| Crystal | Functional | Unrelaxed W_sep [J m-2] |
|---|---|---|
| monolayer SnSe on TiN(100) | ML-r2SCAN+rVV10 | 0.79 |